Surrogate-model predictions

ML-predicted HSE06 gives N in place of one O atom beside Ca replacing an In atom in bixbyite In2O3 (Ia-3) a pair binding energy at total charge -1 of -0.11 eV.